Estimated by a model fitted to DFT

{"formula": "wurtzite GaN", "case": "Mo on Ga's site next to P on Ga's site", "xc": "ML-predicted HSE06", "reaction energy gain for Mo_Ga(0) + P_Ga(0) → Mo_Ga–P_Ga(0) [eV]": 0.71}
{"formula": "α-quartz SiO2", "sg": "P3221", "case": "Al_Si-N_O pair", "xc": "ML-HSE06", "neutral binding energy [eV]": 1.55}
{"formula": "cubic In2O3", "case": "nearest-neighbor pair of indium at an oxygen site and chlorine on the oxygen site", "xc": "ML-predicted HSE06", "binding energy (positive if they attract) (Fermi level at the host's own trapped hole's level) [eV]": -1.08}
{"formula": "bixbyite Y2O3", "case": "Zr at a site normally held by Y and a single Mo atom replacing Y on neighbouring sites", "xc": "ML-HSE06", "binding energy evaluated at the conduction band's bottom [eV]": 0.26}
{"formula": "beta-SiC", "case": "nearest-neighbor pair of a V_C vacancy and a Te_Si substitution", "xc": "ML-estimated HSE06", "energy gain upon Te_Si(+2) + v_C(0) + e⁻ → Te_Si–v_C(+1) [eV]": 2.71}
{"formula": "sphalerite-type CdTe", "case": "single O atom replacing Te adjacent to As occupying one Te site", "xc": "estimated HSE06", "reaction energy gain for As_Te(+1) + O_Te(0) → As_Te–O_Te(+1) [eV]": 0.25}
{"formula": "β-Si3N4", "case": "complex of carbon in place of one nitrogen atom and gallium replacing a silicon atom", "xc": "ML-estimated HSE06", "E_B (neutral) [eV]": 1.48}
{"formula": "rutile SnO2", "case": "Nb-on-Sn substitution as a nearest neighbour of Cl at an interstitial site", "xc": "ML-predicted HSE06", "pair binding energy at total charge +2 [eV]": -0.05}
{"formula": "germanium", "case": "nearest-neighbour pair of one Li atom in an interstitial position and an interstitial Li atom", "xc": "ML-HSE06", "binding energy, neutral complex from neutral partners [eV]": 0}
{"formula": "molybdenite (MoS2)", "sg": "P63/mmc", "case": "1NN complex of the Re-on-Mo substitution with the Ta-on-Mo substitution", "xc": "ML-HSE06", "defect-pair binding energy for Re_Mo(0) + Ta_Mo(-1) → Re_Mo–Ta_Mo(-1) [eV]": -0.06}
{"formula": "diamond", "case": "Mg on C's site next to Zn on C's site", "xc": "estimated HSE06", "pair binding energy at total charge +1 [eV]": 6.29}
{"formula": "cubic Sc2O3", "case": "Nb_Sc-Zr_Sc complex", "xc": "ML-predicted HSE06", "binding energy associated with Nb_Sc(-1) + Zr_Sc(-1) → Nb_Sc–Zr_Sc(-2) [eV]": 0.38}
{"formula": "alpha-quartz GeO2", "case": "substitutional Ti on the Ge site as a nearest neighbour of one Cr atom in an interstitial position", "xc": "ML-predicted HSE06", "complex binding energy, Ti_Ge(0) + Cr_i(+1) → Ti_Ge–Cr_i(+1) [eV]": 0.27}
{"formula": "rutile TiO2", "case": "nearest-neighbor pair of interstitial H and La replacing a Ti atom", "xc": "surrogate HSE06", "energy released by the reaction La_Ti(-1) + H_i(0) → La_Ti–H_i(-1) [eV]": 0.03}
{"formula": "wurtzite AlN", "case": "Fe at an Al site paired with a vacancy on the Al site", "xc": "ML-estimated HSE06", "pair binding energy (Fe_Al(0) + v_Al(-3) → Fe_Al–v_Al(-3)) [eV]": 0.36}
{"formula": "hafnon, HfSiO4", "case": "nearest-neighbor pair of a Be atom at an interstitial site and a Na atom occupying a Hf site", "xc": "ML-estimated HSE06", "binding energy for Na_Hf(-1) + Be_i(+2) → Na_Hf–Be_i(+1) [eV]": 1.83}
{"formula": "beta-Ga2O3", "sg": "C2/m", "case": "single Hf atom replacing Ga adjacent to an interstitial Cl atom", "xc": "estimated HSE06", "energy gain upon Hf_Ga(+1) + Cl_i(-1) → Hf_Ga–Cl_i(0) [eV]": 0.93}
{"formula": "alpha-Al2O3", "case": "Y at a site normally held by Al and the Fe-on-Al substitution on neighbouring sites", "xc": "ML-estimated HSE06", "energy released by the reaction Fe_Al(-1) + Y_Al(0) → Fe_Al–Y_Al(-1) [eV]": 0.23}
{"formula": "monoclinic HfO2", "case": "nearest-neighbor pair of a Re_Hf substitution and a Lu atom occupying a Hf site", "xc": "ML-predicted HSE06", "binding energy (positive if they attract) (Lu_Hf(-1) + Re_Hf(-2) → Lu_Hf–Re_Hf(-3)) [eV]": -0.42}
{"formula": "zinc-blende InP", "sg": "F-43m", "case": "Be_In-Mo_In pair", "xc": "surrogate HSE06", "defect-pair binding energy for Be_In(-1) + Mo_In(+2) → Be_In–Mo_In(+1) [eV]": 0.52}
{"formula": "zinc-blende ZnS", "case": "H_i defect with the Re_Zn substitutional defect as its nearest neighbour", "xc": "estimated HSE06", "energy lowering upon pairing, Re_Zn(+2) + H_i(+1) → Re_Zn–H_i(+3) [eV]": -0.92}
{"formula": "bulk hexagonal BN", "case": "C_N-Mg_B pair", "xc": "estimated HSE06", "pair binding energy (C_N(0) + Mg_B(0) → C_N–Mg_B(0)) [eV]": 1.25}
{"formula": "hexagonal La2O3", "case": "interstitial Cu immediately neighbouring Zn at a site normally held by La", "xc": "ML-predicted HSE06", "neutral complex dissociation energy [eV]": 4.77}
{"formula": "zinc-blende ZnTe", "case": "Be interstitial paired with Br occupying one Te site at nearest-neighbour distance", "xc": "surrogate HSE06", "binding energy associated with Br_Te(0) + Be_i(0) → Br_Te–Be_i(0) [eV]": 0.5}